ML estimates for real and hypothetical materials (not simulated directly):

ML-r2SCAN+rVV10 shifted to the HSE06 gap run on Se14H8Cu2N14 (P2_1/c) finished: zero-frequency electronic refractive index = 2.47
ML-r2SCAN+rVV10 shifted to the HSE06 gap run on P13H20N2Si (P-1) finished: zero-frequency electronic refractive index = 2.06
ML-r2SCAN+U shifted to the HSE06 gap run on Ni2CoV3(PO4)6 (P1) finished: zero-frequency electronic refractive index = 2.00
ML-r2SCAN shifted to the HSE06 gap run on Sm3IrO7 (Amm2) finished: zero-frequency electronic refractive index = 2.36
ML-r2SCAN shifted to the HSE06 gap run on TbBi2O4Cl (P4/mmm) finished: zero-frequency electronic refractive index = 2.23
ML-r2SCAN+U shifted to the HSE06 gap run on NbVF6 (Fm-3m) finished: zero-frequency electronic refractive index = 1.65
ML-r2SCAN shifted to the HSE06 gap run on La4O4Se2S (Amm2) finished: zero-frequency electronic refractive index = 2.48
ML-r2SCAN+rVV10 shifted to the HSE06 gap run on ordered Mg0.5Cd0.5C4N6 (P-6) finished: zero-frequency electronic refractive index = 1.76